ML estimates for real and hypothetical materials:

compound & space group & theory & estimated band gap [eV] \\
\hline
Rb2ZrTiO5 & P3m1 & ML-DFT-HSE06 & 4.6 \\